Estimated by a model fitted to DFT

When Mn on Cd's site next to interstitial C in zinc-blende CdTe (space group F-43m) is calculated with surrogate HSE06, the binding energy (positive if they attract) (between neutral defects) is 0.53 eV. When a Zr_B-Fe_B pair in c-boron nitride is calculated with ML-estimated HSE06, the binding energy (positive if they attract) (Fe_B(-1) + Zr_B(-1) → Fe_B–Zr_B(-2)) is 0.96 eV. When a Si_In-P_As pair in CuAu-I ordered In0.5Ga0.5As (modeled as an ordered alloy) is calculated with ML-estimated HSE06, the binding energy (positive if they attract) (between neutral defects) is -0.07 eV. We ran ML-predicted HSE06 on an O_i-Cd_Si pair in 3C-carborundum and found that its binding energy (positive if they attract) (Fermi level at the conduction band's bottom) is -0.01 eV. When Zr on Hf's site next to interstitial H in monoclinic HfO2 (space group P21/c) is calculated with ML-estimated HSE06, the binding energy (positive if they attract) (Zr_Hf(0) + H_i(+1) → Zr_Hf–H_i(+1)) is 0.01 eV. We ran ML-HSE06 on a Ge_i-Be_i pair in zinc-blende Si0.5Ge0.5 (space group F-43m, #216) (modeled as an ordered alloy) and found that its binding energy (positive if they attract) (Be_i(0) + Ge_i(0) → Be_i–Ge_i(0)) is 1.07 eV. When Si on C's site next to interstitial F in C (space group Fd-3m) is calculated with surrogate HSE06, the binding energy (positive if they attract) (Si_C(0) + F_i(-1) + h⁺ → Si_C–F_i(0)) is 0.55 eV. We ran ML-predicted HSE06 on a N_O-Ca_Zn pair in wurtzite zinc(II) oxide and found that its binding energy (positive if they attract) (Fermi level at the valence band's top) is 0.17 eV. We ran ML-predicted HSE06 on a Cr_i-Ag_Ga pair in zinc-blende gallium(III) phosphide and found that its binding energy (positive if they attract) (Ag_Ga(-1) + Cr_i(+1) → Ag_Ga–Cr_i(0)) is 1.41 eV. We ran ML-estimated HSE06 on a Ca_Mg-Be_Mg pair in B1 magnesia and found that its binding energy (positive if they attract) (Be_Mg(-1) + Ca_Mg(0) → Be_Mg–Ca_Mg(-1)) is 0.25 eV. We ran ML-estimated HSE06 on an As_O-As_O pair in θ-aluminium oxide and found that its binding energy (positive if they attract) (Fermi level at the conduction band's bottom) is 0.01 eV. We ran ML-estimated HSE06 on a H_i-Co_i pair in zinc-blende aluminium arsenide and found that its binding energy (positive if they attract) (between neutral defects) is 2.37 eV. We ran ML-HSE06 on a Re_Hf-Ga_O pair in ordered Hf0.5Zr0.5O2 (space group Pc, #7) (modeled as an ordered alloy) and found that its binding energy (positive if they attract) (Ga_O(+3) + Re_Hf(+1) → Ga_O–Re_Hf(+4)) is 0.58 eV. When a Ga_i-Br_N pair in α-gallium(III) nitride is calculated with ML-predicted HSE06, the binding energy (positive if they attract) (between neutral defects) is 0.5 eV. When a Pd_Si-Pd_Si pair in diamond cubic elemental silicon (space group Fd-3m, #227) is calculated with ML-predicted HSE06, the binding energy (positive if they attract) (between neutral defects) is 1.27 eV. We ran ML-predicted HSE06 on La on W's site next to Zr on W's site in 2H-WS2 (space group P63/mmc) and found that its binding energy (positive if they attract) (La_W(+1) + Zr_W(0) → La_W–Zr_W(+1)) is 0.98 eV.